Estimates, from a fitted model

Each compound, then its ML-estimated band gap [eV]
EuBe2P2 [P-3m1]: 0.99
Ce$_{2}$Bi$_{2}$Se$_{3}$S$_{3}$: 0.55
YC0.15Ta0.85O4: 4.85
potassium zinc oxide (K$_{2}$Zn$_{3}$O$_{8}$) [P4bm]: 3.18
zinc cadmium phosphide (Zn$_{2.64}$Cd$_{0.36}$P$_{2}$): 1.21
NiSbO$_{2}$Cl: 2.66
Y3OPS2: 1.96
Zn1.03Cu1.99Sn0.9504Sb0.0396Se4: 1.05
Ba$_{3}$Er$_{2}$(SbS$_{4}$)$_{4}$: 2.09
indium gallium telluride (InGaTe$_{5}$): 1.07
OS: 3.51
AgGaSnSe4: 1.57
neodymium gadolinium indium oxide (Nd$_{0.92}$Gd$_{0.08}$InO$_{3}$): 4.24
MoSe$_{1.6}$Te$_{0.4}$: 1.44
Tl$_{0.07}$TeFe$_{0.93}$: 0.47
SbInTe: 0.72
Ba$_{2}$NdNO$_{6}$: 3.50
Sn$_{2}$TeSe: 0.42
Ba$_{6}$Tb$_{0.25}$Tm$_{1.75}$Ti$_{4}$O$_{17}$: 3.74
Mg0.03Zn0.97P2: 2.06
Se$_{2}$OBr$_{2}$ [Pnma]: 2.15
SiC$_{4}$H$_{8}$I$_{4}$: 2.87
CsTaTe2O7: 3.93
GdTaBi$_{3}$V$_{3}$O$_{16}$: 2.67
cadmium tin selenide (Cd$_{2}$SnSe$_{4}$): 1.51
Sr$_{3}$I$_{0.92}$O$_{0.06}$Nb$_{0.01}$Sb$_{0.99}$: 0.92
magnesium tin sulfide (MgSnS$_{3}$): 2.31
Ga1.99Rh0.01Se3 [P61]: 2.23
strontium sulfide (Sr$_{3}$S$_{4}$): 2.61
CBr$_{3.5}$Cl$_{0.5}$: 3.75
Hg0.4Mg0.6CdTe2 [I-42d]: 1.48
Ag$_{3}$C$_{5}$S$_{2}$N$_{4}$: 3.70